Every entry in this file is a machine-learned estimate of what the listed functional would return, not a calculated or measured result. Some random noise has been added.

The ML-predicted r2SCAN functional places the segregation energy (energy change on moving the dopant from inside the semiconductor to its most stable interface site) for the Cu interstitial at the HfSi2/Ge (110) interface (remark: an idealized interface) at -2.1 eV.
In the ML-predicted r2SCAN+rVV10 description of Mo-terminated Mo2B (001) covered first with 2.5 atoms of Ti per square nanometre and then with TiN (001) (remark: this method has passed no lab check, and failed one on pairs that react), the work of adhesion (energy per area to part the interface into relaxed surfaces, leaving the impurity where the energy is lower) is 2.83 J/m^2.
Method: ML-predicted HSE06; property: binding energy (separated minus paired, all defects neutral); structure: 1L MoTe2 with an added Zn atom on top of the layer sitting right next to a single Be atom replacing Te; value: about 1.6 eV.
The interfacial work of separation for RuB2 (110) covered first with Mg at a coverage of 0.62 ML and then with Sb (0001) (remark: not checked against measurements), according to ML-predicted r2SCAN, is 0.9 J/m^2.
Note on S on As's site next to interstitial Ag in zinc-blende GaAs (F-43m): binding energy (positive if they attract) (between neutral defects) with ML-predicted HSE06 is about 0.27 eV.
For interstitial Pt at the interface of Si (001) with an overlayer of amorphous Sc0.9Al0.1O1.5 (remark: an idealized interface; a learned potential made the glass), the ML-predicted r2SCAN bulk-to-interface transfer energy (dopant energy at the best interface site minus that in the semiconductor) is -0.26 eV.
For Zr on Sc's site next to interstitial Au in cubic Sc2O3 (Ia-3), the binding energy (positive if they attract) (between neutral defects) at the ML-predicted HSE06 level of theory is 2.3 eV.
Here the separation energy per unit area (after relaxation, impurity kept on the side that minimizes the energy) for an overlayer of Pt (111) on Al2SiO5 (001) with a sheet density of 3.3e14 N atoms per cm² at the buried interface (remark: not checked against measurements) is given by ML-predicted r2SCAN as 0.4 J/m^2.
If you need the binding energy of the complex (energy cost of separating the pair) for neutral pair from neutral constituents for Zr on Si's site next to interstitial W in zinc-blende SiGe (F-43m, an ordered alloy), ML-predicted HSE06 gives 1.2 eV.
Density functional theory with ML-predicted HSE06 puts the association energy (neutral pair from neutral constituents, isolated defects minus complex) for the complex formed by a Cu interstitial defect and a substitutional Ca dopant (Cu_i–Ca_Ge) in Ge (germanium) at 2.7 eV.
In the case of the Vac_Ge-Pt_Ge associate in rutile germania, the E_b (positive if bound) for neutral defects from ML-predicted HSE06 is 1.32 eV.
The table lists the ML-predicted r2SCAN segregation energy per dopant atom for GdSi (FeB type) on Ge (001) with substitutional Bi on the Ge site at the interface (remark: an idealized interface) as -2.2 eV.
Within the ML-predicted HSE06 approximation, the binding energy of the complex for neutral pair from neutral constituents (isolated defects minus complex) for Si on C's site next to Sn on C's site in C (Fd-3m) takes the value -2.7 eV.
With ML-predicted r2SCAN, the relaxed adhesion energy (work per area to split the interface, minimized over which surface keeps the impurity) for the In (101)-on-HfC (001) interface carrying N impurities at 8.5e14 cm⁻² (remark: not checked against measurements) is about 1.0 J/m^2.
Estimated bulk-to-interface segregation energy for an interface between RhSi (FeSi type) and Si (001) containing the vanadium interstitial (remark: an idealized interface) (ML-predicted r2SCAN): -2.1 eV.
